Rough figures, taken from calculations and perturbed at random.

If you need the change in band lineup (In0.5Ga0.5As minus InP) for the B-on-Ga or B-on-In substitutional defect at the interface of In0.5Ga0.5As on (001) InP (incorporated dose: 1.43x10^14 at/cm2), approximate r2SCAN meta-GGA gives about -0.02 eV.
Using approximate HSE06 hybrid DFT, we find that the change in band lineup (In0.25Ga0.75As minus GaAs) for Bi replacing As at the interface between In0.25Ga0.75As and the GaAs(001) substrate (incorporated dose: 1.56x10^14 at/cm2) is 0.01 eV.
If approximate r2SCAN meta-GGA is used for Sb in place of As at the interface of In0.25Ga0.75As on GaAs(001) (1.56×10¹⁴ per cm²), the resulting change in band lineup (In0.25Ga0.75As minus GaAs) is 0.0 eV.
The table lists the approximate r2SCAN meta-GGA band line-up shift (Si0.5Ge0.5 minus Ge) for the Si0.5Ge0.5/Ge(001) heterojunction with an interfacial Ge or Si atom replaced by C (incorporated dose: 0.78x10^14 at/cm2) (remark: the alloy is an ordered stand-in) as about 0.0 eV.
Turning to the Fe-on-Ga or Fe-on-In substitutional defect at the interface of In0.5Ga0.5As on (001) InP (incorporated dose: 1.43x10^14 at/cm2), the approximate r2SCAN meta-GGA change in band lineup (In0.5Ga0.5As minus InP) amounts to about -0.03 eV.
